Estimates for ideal, clean interfaces

| Formula | Functional | Remark | Work of separation W_sep [J/m²] |
|---|---|---|---|
| Sn(110) (I41/amd)/MgO(100) (Fm-3m) | estimated r2SCAN+rVV10 | this method failed a lab check: work of separation | 0.41 |
| Sb2S3(100) (Pnma)/RbLaO2(10-14) (R-3m) | estimated r2SCAN+rVV10 | - | 0.42 |
| TiAl(101)/Na2O(111) (antifluorite type) | estimated r2SCAN+rVV10 | this method failed a lab check: a work of adhesion's change between two substrates | 0.5 |
| ErMg(110) (Pm-3m)/Pb(111) (Fm-3m) | estimated r2SCAN+rVV10 | - | 1.73 |
| C2/m CoGe(001) on P-3m1 Ag2F(10-10) | estimated r2SCAN+rVV10 | - | 2.1 |
| Mg2NF(001) (I41/amd)/BaSnO3(100) (Pm-3m) | estimated r2SCAN+rVV10 | - | 3.15 |
| Ru7B3(10-10) (P63mc)/Fe(100) (Im-3m) | estimated r2SCAN+rVV10 | - | 4.58 |
| B13C2(01-12) (R-3m)/CuBS2(103) (I-42d) | estimated r2SCAN+rVV10 | this method failed a lab check: work of separation | 2.04 |